Q: What does ML-r2SCAN with hybrid band edges give for a-Mg2Nb2O7 deposited on ML molybdenum disulfide (remark: a learned potential made the glass; this method failed a lab check)?
A: The electron barrier is 1.60 eV.

Task: estimate the ML-r2SCAN+rVV10 result for SnGd2O4 (P-1).
Answer: energy of formation -3.08 eV per atom

Q: What does ML-DFT (r2SCAN) give for the (112) facet of O3Pd2Ge4 (C2/m)?
A: The work function is 4.63 eV.

Task: estimate the ML-DFT (r2SCAN) result for ZrAl2SrO3N2 (P2_12_12_1).
Answer: static permittivity 16.1

Q: What does ML-r2SCAN+rVV10 and PBEsol give for Sn2NdLaCs2Te6 (Cmcm)?
A: The static permittivity is 27.6.

Task: estimate the ML-HSE06 with spin–orbit coupling result for a Ga0.3125Al0.6875Sb/GaSb0.5625As0.4375 heterostructure, pseudomorphic on AlAs0.4375Sb0.5625(001) (remark: this method failed a lab check).
Answer: electron barrier from the first layer into the second -0.50 eV

Task: estimate the ML-r2SCAN with HSE06's shift result for amorphous GaGeAsS (atomic ratio Ga:Ge:As:S = 15:42:20:23) (remark: a learned potential made the glass; this method failed a lab check).
Answer: predicted Tauc gap 0.70 eV

Task: estimate the ML-DFT (r2SCAN) result for the neutral V_Y defect in ZrSc2YO (P4/mmm) (Y-rich).
Answer: defect formation energy 1.88 eV

Q: What does ML-r2SCAN with HSE06 band edges give for VRh in contact with aluminum nitride (000-1) (remark: this method failed a lab check)?
A: The electron barrier is 2.10 eV.

Q: What does ML-r2SCAN+rVV10 give for Al2InLiBr8 (R-3)?
A: The mean electron mass is 0.76 electron masses.

Task: estimate the ML-r2SCAN+rVV10 result for AuAlS2 (P2_1/m).
Answer: energy of formation -0.77 eV per atom

Q: What does ML-r2SCAN+rVV10 give for CsBaCuBr4 (P21/m)?
A: The hole mass is 3.11 m_e.

Task: estimate the ML-hybrid DFT (HSE06) result for Mg4SiGeC2 (R3).
Answer: predicted band gap 0.54 eV

Task: estimate the ML-DFT (r2SCAN) result for Pd24Sn3Fe3InCr (P2_1/m).
Answer: plasma frequency 2.97 eV

Q: What does ML-DFT (r2SCAN) give for Rb2ScH2P2O6I (P-3m1) (remark: without LO-TO splitting)?
A: The top optical phonon is 2543 cm⁻¹.

Task: estimate the ML-r2SCAN+rVV10 result for Th2NAs (P6_3/mmc).
Answer: predicted band gap 0.00 eV

Q: What does ML-r2SCAN with HSE06 band edges give for PdSn in contact with indium arsenide (001) (remark: this method failed a lab check)?
A: The electron barrier is -0.34 eV.

Q: What does ML-RPBE give for the (001) surface of Bi3Ge (I-42d)?
A: The adsorption energy of C by RPBE is 4.22 eV.

Task: estimate the ML-r2SCAN+rVV10 result for amorphous Si26.4Zn4.2Zr4.2O65.3 (remark: a learned potential made the glass).
Answer: Young's modulus 66 GPa

Q: What does an ML model of a learned potential give for amorphous Si22Te56Ge22?
A: The density is 4.59 g/cm³.

Q: What does ML-r2SCAN+rVV10 with HSE06 band edges give for the ML molybdenum ditelluride/rhodium(111) interface (remark: this method failed a lab check)?
A: The electron barrier is 0.81 eV.

Q: What does ML-DFT (r2SCAN) give for the (001) surface of La3Ni2 (I4/mcm)?
A: The work function is 2.74 eV.

Q: What does ML-r2SCAN with hybrid band edges give for a-Mg0.7Al0.3O0.84N0.21 deposited on silicon (remark: a learned potential made the glass; this method failed a lab check)?
A: The electron barrier is 1.03 eV.

Q: What does ML-DFT (r2SCAN) give for B6P (Fmm2)?
A: The shear modulus is 189 GPa.

Q: What does ML-r2SCAN with HSE06's shift give for amorphous Ba22.5Si10.6Al9.3O57.6 (remark: a learned potential made the glass; this method failed a lab check)?
A: The predicted Tauc gap is 5.26 eV.

Task: estimate the ML-r2SCAN with HSE06 band edges result for PtIn2 in contact with 4H-SiC(000-1) (remark: this method failed a lab check).
Answer: electron barrier 1.37 eV

Task: estimate the ML-DFT (r2SCAN) result for BiPd15Mn4 (P4/mmm).
Answer: shear modulus 51 GPa

Q: What does ML-DFT (PBEsol) give for GaLuGe (P6_3/mmc)?
A: The resistivity at 300 K is 31.5 μΩ cm.

Q: What does an ML model of a dielectric-dependent hybrid with spin–orbit coupling give for a PbTi0.5Hf0.5O3/LaIn0.75Sc0.25O3 heterostructure, pseudomorphic on SrZrO3(001) (remark: this method failed a lab check)?
A: The electron barrier from the first layer into the second is 1.50 eV.

Q: What does ML-DFT (r2SCAN) give for crystalline TaZrN2 on top of a-HfO2 (remark: a learned potential made the glass)?
A: The unrelaxed work of separation is 1.23 J/m².

Q: What does ML-r2SCAN+rVV10 give for two-layer HfNBr (remark: this method failed a lab check)?
A: The work of separation is 0.254 J/m².

Task: estimate the ML-r2SCAN+rVV10 result for amorphous Si3Se97 (remark: a learned potential made the glass).
Answer: formation energy 0.05 eV/atom